Within ML-r2SCAN+rVV10, tetragonal ZnGa2Se2S2 (P-42m) (remark: without LO-TO splitting) is found to have a highest zone-center phonon frequency of 350 cm-1.
N migration by the interstitial mechanism in C6H6CdN4O4 (P-1) (charge: 2, path: the easiest) was studied in ML-r2SCAN on a learned potential's paths, where its migration barrier equals 0.7 eV.
Within ML-PBEsol+U, rhombohedral lutetium vanadium oxide Lu3VO6 (R-3) (remark: without LO-TO splitting) is found to have a highest zone-center phonon frequency of 657 cm-1.
amorphous ZrO2 on InAs was studied in ML-r2SCAN with hybrid band edges (remark: a learned potential made the glass; this method failed a lab check), where its electron barrier equals 2.8 eV.
YMo3 (I4/mmm) was studied in ML-GGA-PBEsol, where its estimated band gap equals 0.0 eV.
Within ML-r2SCAN+rVV10, the (110) surface of AgSbO2(OCu)2 (C2/c) is found to have an ionization energy of 5.4 eV.
GaN (000-1) contacted by V3Si was studied in ML-r2SCAN meta-GGA, where its interface energy equals 1.0 J/m².
Hg in Rh at 650 K was studied in ML-r2SCAN meta-GGA, where its free energy of segregation to grain boundaries equals -0.7 eV.